Machine-learning estimates, not calculations

ML-estimated r2SCAN predicts that Reᵢ migration in monoclinic HfO₂ (charge state +1) has a migration barrier of 3.23 eV.